Surrogate-model predictions

## Fm-3m ThN(100) on P212121 BaSiO3(001)
surrogate r2SCAN+rVV10 results
remark: this method failed a lab check: work of separation
ideal work of separation: 0.98 J m-2

## hexagonal Ta5N6 (0001)/face-centered cubic Pb (100)
surrogate r2SCAN+rVV10 results
ideal work of separation: 1.95 J m-2